Surrogate-model predictions

[estimated HSE06] 4H-SiC, Mg_Si substitutional defect next to substitutional Bi on the C site: energy lowering upon pairing, Bi_C(+1) + Mg_Si(0) → Bi_C–Mg_Si(+1) = 2.29 eV
[ML-HSE06] α-Al2O3, Zn substituting for Al with the I-on-O substitution as its nearest neighbour: charge-neutral pair binding energy = 7.66 eV
[ML-predicted HSE06] Hf0.5Zr0.5O2 in hafnia's polar orthorhombic form, with Hf and Zr in alternate (001) planes, complex of Y at a site normally held by Zr and N substituting for O at nearest-neighbour separation: defect-pair binding energy for N_O(-1) + Y_Zr(-1) → N_O–Y_Zr(-2) = -0.38 eV
[surrogate HSE06] rutile SnO2, single Mn interstitial next to substitutional Nb on the Sn site: energy released by the reaction Nb_Sn(+1) + Mn_i(+4) → Nb_Sn–Mn_i(+5) = -1.1 eV
[ML-predicted HSE06] 2H-AlN, single B atom replacing Al next to an extra Ni atom between lattice sites: reaction energy gain for B_Al(0) + Ni_i(-1) → B_Al–Ni_i(-1) = 0.94 eV
[ML-estimated HSE06] low quartz (SiO2), one Na atom in place of a host Si atom in the first coordination shell of an extra Li atom between lattice sites: binding energy (attraction positive) for Na_Si(-1) + Li_i(+1) → Na_Si–Li_i(0) = 2.25 eV
[estimated HSE06] wurtzite GaN, 1NN complex of the W_Ga substitutional defect with the P-on-N substitution: binding energy (attraction positive) for P_N(0) + W_Ga(+1) → P_N–W_Ga(+1) = 0.45 eV
[estimated HSE06] bulk 2H-MoS2, Al_Mo-Be_Mo pair: binding energy of the 0 complex = 0.82 eV